Rb2NaPaSe4 [P2/m] was studied in ML-r2SCAN+rVV10 shifted to the HSE06 gap, where its birefringence at 589 nm equals 0.36.
A neutral Bi vacancy defect (VBi) in Bi2CuF2O7Si2 [Pnma, No. 62] (in the bismuth-rich limit) was studied in ML-DFT (r2SCAN), where its unrelaxed formation energy equals 8.7 eV.